Machine-learning estimates, not calculations

estimated HSE06 hybrid DFT gives N on S's site next to interstitial Cu in 2H-MoS2 (space group P63/mmc) an E_b for neutral pair from neutral constituents (positive = bound) of 2.08 eV.
ML-estimated HSE06 hybrid DFT gives interstitial F next to interstitial Li in monoclinic HfO2 (space group P21/c) an E_b for F_i¹⁻ + Li_i¹⁻ → (F_i-Li_i)²⁻ (positive = bound) of 0.16 eV.
ML-predicted HSE06 hybrid DFT gives Zn_Ge–Zn_Ge in diamond-cubic germanium an E_b for Zn_Ge²⁻ + Zn_Ge²⁻ + 2 h⁺ → (Zn_Ge-Zn_Ge)²⁻ (positive = bound) of -0.26 eV.
ML-estimated HSE06 hybrid DFT predicts that Lu_Al–Ca_Al in wurtzite aluminum nitride (space group P63mc, No. 186) has an E_b for Ca_Al¹⁻ + Lu_Al⁰ → (Ca_Al-Lu_Al)¹⁻ (positive = bound) of -0.07 eV.
ML-predicted HSE06 hybrid DFT gives C_i–C_Ga in wurtzite gallium nitride an E_b for C_Ga¹⁺ + C_i¹⁻ → (C_Ga-C_i)⁰ (positive = bound) of 3.41 eV.
ML-predicted r2SCAN meta-GGA gives Mo diffusing interstitially in 3C-silicon carbide (q = +2) a migration barrier of 2.41 eV.
ML-r2SCAN meta-GGA gives Fe migration by the interstitial mechanism in Y3Al5O12 (space group Ia-3d) (garnet, charge +2) a migration barrier of 0.82 eV.
surrogate HSE06 hybrid DFT predicts that S_As–Hf_Ga in ZB gallium arsenide (remark: shallow levels aren't counted) has a (2+/0) thermodynamic transition level above the valence band edge of 1.04 eV.
ML-estimated HSE06 hybrid DFT gives Zr_Sn–Lu_Sn in rutile tin dioxide (space group P42/mnm, No. 136) an E_b for E_F at the VBM (positive = bound) of 0.33 eV.
ML-r2SCAN meta-GGA predicts that Cr migration by the vacancy mechanism in Si (space group Fd-3m) (diamond-cubic, on Si's site, paired with a vacancy of Si, charge +2) has a migration barrier of 1.45 eV.
estimated HSE06 hybrid DFT predicts that Si_O–Sc_Zr in monoclinic zirconium dioxide (space group P21/c, No. 14) has an E_b for Sc_Zr¹⁻ + Si_O²⁺ → (Sc_Zr-Si_O)¹⁺ (positive = bound) of 1.08 eV.
ML-predicted HSE06 hybrid DFT gives W_Ga–Li_Ga in InGaZnO4 (IGZO) (space group P2/m, No. 10) (an ordered alloy) (remark: shallow levels aren't counted) a (1+/0) thermodynamic transition level above the valence band edge of 2.76 eV.
ML-HSE06 hybrid DFT predicts that Zr_Ga–Si_In in CuAu-I ordered InGaAs2 (an ordered alloy) has an E_b for neutral pair from neutral constituents (positive = bound) of -0.22 eV.
ML-predicted HSE06 hybrid DFT predicts that Al on Mg's site next to Y on Mg's site in MgO (space group Fm-3m) has an E_b for Al_Mg¹⁺ + Y_Mg⁰ → (Al_Mg-Y_Mg)¹⁺ (positive = bound) of 0.1 eV.
ML-predicted HSE06 hybrid DFT predicts that Mo_Ga–Ca_Ga in monoclinic gallium(III) oxide has an E_b for neutral pair from neutral constituents (positive = bound) of 2.9 eV.
ML-estimated HSE06 hybrid DFT gives a vacancy of O next to interstitial Cu in alpha-Al2O3 (space group R-3c) (remark: shallow levels aren't counted) a (1+/0) thermodynamic transition level above the valence band edge of 6.73 eV.
ML-predicted HSE06 hybrid DFT gives Na_i–Sn_Ge in zinc blende SiGe (an ordered alloy) an E_b for Sn_Ge⁰ + Na_i¹⁺ → (Sn_Ge-Na_i)¹⁺ (positive = bound) of 0.11 eV.
ML-estimated r2SCAN meta-GGA gives migration of the I_Ni–Va_Ni pair in fluorite-type nickel disilicide a migration barrier of 3.26 eV.
ML-predicted HSE06 hybrid DFT gives W_In–Cu_In in zinc blende indium phosphide (remark: shallow levels aren't counted) a (0/1-) thermodynamic transition level above the valence band edge of 1.22 eV.
ML-predicted r2SCAN meta-GGA gives Ga diffusing interstitially in fluorite-type calcium fluoride (q = +3) a migration barrier of 1.9 eV.
ML-predicted r2SCAN meta-GGA predicts that Zr diffusing interstitially in zinc blende cadmium telluride (q = +1) has a migration barrier of 1.29 eV.
ML-predicted HSE06 hybrid DFT predicts that Pt_C–Ge_C in diamond (carbon) (remark: shallow levels aren't counted) has a (1+/0) thermodynamic transition level above the valence band edge of 1.54 eV.
estimated HSE06 hybrid DFT gives Fe_Al–Cu_La in rhombohedral LAO (space group R-3c, No. 167) an E_b for Cu_La⁰ + Fe_Al⁰ → (Cu_La-Fe_Al)⁰ (positive = bound) of 0.6 eV.
ML-predicted r2SCAN meta-GGA gives Si diffusing interstitially in zinc blende aluminum arsenide (q = -2) a migration barrier of 1.04 eV.